Surrogate-model predictions

At the estimated HSE06 level, C substituting for Zr paired with a Sr_Zr substitution in monoclinic ZrO2 in P21/c shows a pair binding energy at total charge -4 of 0.09 eV.
According to ML-estimated HSE06, a complex of an extra Mn atom between lattice sites and a single O interstitial at nearest-neighbour separation in Hf0.5Zr0.5O2 in hafnia's polar orthorhombic form, with Hf and Zr in alternate (001) planes has an association energy for Mn_i(0) + O_i(-2) → Mn_i–O_i(-2) of 0.37 eV.
At the estimated HSE06 level, an extra, interstitial Cu atom beside P replacing an O atom in α-quartz SiO2 shows a binding energy associated with P_O(-1) + Cu_i(-1) → P_O–Cu_i(-2) of 0.24 eV.
According to estimated HSE06, substitutional La on the Ga site immediately neighbouring the Si_As substitutional defect in In0.5Ga0.5As, with In and Ga in alternate (001) planes (the real alloy is mostly random) has a binding energy (attraction positive) for La_Ga(0) + Si_As(-1) → La_Ga–Si_As(-1) of -0.06 eV.